Learned estimates of DFT results for real and hypothetical materials (not first-principles results):

With ML-DFT (r2SCAN), we obtain for F3In2Sr4 (#12) an interband ε_2 at 0.5 eV of 6.

Calculations on N9H3Co2FO6 (C2/c) with ML-r2SCAN+rVV10 shifted to the HSE06 gap yield an Abbe value of 18.

With ML-r2SCAN+rVV10 shifted to the HSE06 gap, we obtain for C18H34CoAs4O14 (#2) a direct contribution to the absorption coefficient at 589 nm of 0 per μm.

Calculations on Ag4Zn5Al2 (P2/m) with ML-DFT (r2SCAN) yield an interband ε_2 at 2 eV of 27.

Calculations on CaIn2Ga2 (I4/mmm) with ML-DFT (r2SCAN) yield an E-modulus of 38 GPa.

Calculations on ZnHf2O5 (Cmcm) with ML-DFT (r2SCAN) yield a 33 component of the elastic stiffness tensor in Voigt notation of 229 GPa.

Calculations on SrCu5Ga7 (Imm2) with ML-DFT (r2SCAN) yield a real dielectric function ε_1(633 nm) of -15.

Calculations on Ni3Pd6Sn8Ti4 (#160) with ML-DFT (r2SCAN) yield an unsigned degree of spin polarisation at E_F of 2 %.